Estimates for ideal, clean interfaces

Fm-3m Co(111) on P42/mnm TaO2(101)
functional: ML-estimated r²SCAN+rVV10
work of separation: 2.78 J m⁻²

Pm-3m TbZn(100) on I4/mcm Nb5Si3(100)
functional: ML-estimated r²SCAN+rVV10
work of separation: 3.39 J m⁻²

CaCrO₄ (110)/cubic HfO₂ (111) interface
functional: ML-estimated r²SCAN+rVV10
work of separation: 0.91 J m⁻²

RbHoS₂ (10-14)/BaZnOS (010) interface
functional: ML-estimated r²SCAN+rVV10
work of separation: 0.51 J m⁻²

interface between Ir (111) and WO₂ (111)
functional: ML-estimated r²SCAN+rVV10
remark: this method has passed no lab check, and failed one on pairs that react
work of separation: 2.59 J m⁻²

SnO₂ (100)/RbLuSe₂ (10-14) interface
functional: ML-estimated r²SCAN+rVV10
work of separation: 0.92 J m⁻²

P63/mmc AuSn(10-11) on Fm-3m Co2FeSi(110)
functional: ML-estimated r²SCAN+rVV10
work of separation: 2.37 J m⁻²

I4/mcm Ir3Si(101) on Fd-3m ZrMo2(111)
functional: ML-estimated r²SCAN+rVV10
work of separation: 6.01 J m⁻²

Cr₃Si (100)/Na₃OCl (100) interface
functional: ML-estimated r²SCAN+rVV10
remark: this method failed a lab check: work of separation
work of separation: 2.46 J m⁻²

VTc (110)/bcc W (110) interface
functional: ML-estimated r²SCAN+rVV10
work of separation: 5.87 J m⁻²

Pbcn W2C(101) on Im-3m Ta(110)
functional: ML-estimated r²SCAN+rVV10
work of separation: 5.27 J m⁻²

Pm-3m NdCd(110) on P6422 TaSi2(10-10)
functional: ML-estimated r²SCAN+rVV10
work of separation: 2.78 J m⁻²

TaAs₂ (10-1)/SrPd₅ (10-10) interface
functional: ML-estimated r²SCAN+rVV10
work of separation: 2.58 J m⁻²

MgAg (110)/InGaO₃ (10-12) interface
functional: ML-estimated r²SCAN+rVV10
remark: this method failed a lab check: work of separation
work of separation: 2.21 J m⁻²

ZrC (100)/LaMg (100) interface
functional: ML-estimated r²SCAN+rVV10
work of separation: 1.81 J m⁻²

GaS (0001)/K₂SnCl₆ (111) interface
functional: ML-estimated r²SCAN+rVV10
work of separation: 0.23 J m⁻²